Neural-network predictions for possibly hypothetical materials (not first-principles results)

When PtI$_{3}$Br [I4/mcm, tetragonal] is calculated with ML-r2SCAN and r2SCAN+rVV10, the static relative permittivity is 12.9.

We ran ML-r2SCAN+rVV10 with HSE06 band edges on orthorhombic TcP$_{3}$ (100)/TiO$_{2}$ (101) (P4$_{2}$/mnm) and found that its valence band offset (film relative to the substrate) is 2.22 eV.